Note: every value here is a machine-learned estimate of the named method's result; none was calculated or measured. Some random noise has been added.

Method: ML-predicted HSE06; property: pair binding energy (neutral defects, energy cost of separating the pair); structure: substitutional aluminum complexed with substitutional chromium in diamond-cubic Ge (Fd-3m); value: 0.1 eV.
The ML-predicted HSE06 data give the pairing energy (neutral pair from neutral constituents, isolated defects minus complex) for a titanium–sodium defect pair (Tiᵢ–Na_Si) in diamond cubic Si (Fd3̄m, no. 227) as 2.7 eV.
System: the Na(Ge)–Hf(Ge) center in Ge; functional: ML-predicted HSE06; binding energy (positive if they attract) (between neutral defects): about 2.4 eV.
With ML-predicted HSE06, the binding energy (cost of moving the two defects far apart, all species neutral) for a pair of adjacent defects in 1L-MoS2 comprising an extra Zn atom on the monolayer and the W adatom is 1.2 eV.
Turning to Au on the Y site complexed with a S interstitial defect (Au(Y)–S(i)) in cubic yttria (Ia-3, no. 206), the ML-predicted HSE06 pairing energy (neutral pair from neutral constituents, > 0 is attractive) amounts to 1.60 eV.
